Machine-learned estimates follow: all values approximate what the named method would give, and none is a calculation or measurement. Some random noise has been added.

For Sb(0001) deposited over 13.8 O atoms per square nanometre on Re-ended rhenium diboride-type ReB2(0001) (remark: this method has passed no lab check, and failed one on pairs that react), the estimated r2SCAN+rVV10 relaxed separation energy per unit area is 0.4 J/m².
For reference, the estimated r2SCAN+rVV10 relaxed adhesion energy (work per area to split the interface, minimized over which surface keeps the impurity) for a film of Re(0001) on Hf-ended orthorhombic perovskite-type SrHfO3(010) with 3.0e14 Al atoms per square centimetre at the interface (remark: this method failed a lab check: a work of adhesion's change between two substrates) is 1.9 J/m².
In the case of Au(001) on scheelite-type CaWO4(001) with 12.9 atoms/nm² of O trapped beneath the film (remark: this method failed a lab check: a work of adhesion's change between two substrates), the relaxed work of separation from estimated r2SCAN+rVV10 is 0.32 J/m².
If estimated HSE06 is used for a complex of a single N interstitial and the Fe interstitial at nearest-neighbour separation in SiGe (F-43m) (remark: all defects neutral), the resulting pair binding energy is 1.49 eV.
The short answer is that the estimated r2SCAN dopant segregation energy (positive if the dopant prefers the semiconductor interior to every interface site) for an extra Co atom between lattice sites at the interface that Si(001) forms with Er5Si3 (remark: an idealized interface) is about -2.0 eV.
As for one F atom in an interstitial position at the interface of Si(001) with an overlayer of Nb (bcc) (remark: an idealized interface), the segregation energy (dopant energy at the best interface site minus that inside the semiconductor) with estimated r2SCAN comes out at -1.25 eV.
Estimated r2SCAN | one Co atom in an interstitial position at the interface of Sb on SiGe(110) (remark: an idealized interface) | interfacial dopant segregation energy | -0.79 eV
Based on estimated HSE06, the pair dissociation energy (energy needed to split the neutral pair into isolated neutral defects) for a complex of Sb occupying one W site and Li occupying one W site at nearest-neighbour separation in bulk 2H-WS2 is estimated at 0.87 eV.
Note on zinc-blende BAs containing substitutional Sb on the As site and the V_As defect as nearest neighbours: neutral complex binding energy with estimated HSE06 is about 0.15 eV.
System: the Al interstitial added to a single N2V defect in Si (Fd-3m) (remark: all defects neutral); functional: estimated HSE06; incremental interstitial binding energy: 3.7 eV.
With the estimated HSE06 functional, the binding energy (separated minus paired, all defects neutral) for the W interstitial directly beside Mo at an interstitial site in WSe2 (P63/mmc) works out to about 3.3 eV.
The estimated r2SCAN value of the dopant segregation energy (positive if the dopant prefers the semiconductor interior to every interface site) for one Fe atom in an interstitial position where PdCoO2 (delafossite) meets Si(111) (remark: an idealized interface) is about -0.80 eV.
Based on estimated r2SCAN, the solute segregation energy (energy with the dopant at its preferred interface site less that with it in the semiconductor) for C substituting for Si at the interface of Si(001) with an overlayer of amorphous Ta0.6Si0.4O2.3 (remark: an idealized interface; a learned potential made the glass) is estimated at about -1.2 eV.
For the pairwise binding energy for the first-neighbour pair formed by the Ta interstitial and vanadium at an interstitial site in BeO (remark: all defects neutral), the estimated HSE06 value is about 0.4 eV.
Estimated HSE06 | the 1NN complex of an interstitial N atom with one Ru atom in place of a host Ge atom in Ge (Fd-3m) (remark: all defects neutral) | defect-defect binding energy | 1.5 eV
If estimated HSE06 is used for Br substituting for Te and one B atom in place of a host Zn atom side by side in ZnTe (F-43m), the resulting pair binding strength (energy by which the neutral pair lies below its separate neutral constituents) is 0.7 eV.
For an interstitial Ru atom at the junction of Ta3Sn and Si(110) (remark: an idealized interface), the interfacial dopant segregation energy expected from estimated r2SCAN is -3.09 eV.
The estimated r2SCAN result for the separation energy per unit area (after relaxation, impurity kept on the side that minimizes the energy) of a layer of Ag(001) on a substrate of Ta-ended ε-TaN-type TaN(0001) with a sheet density of 7.7e14 F atoms per cm² sandwiched between them (remark: not checked against measurements) is 0.38 J/m2.
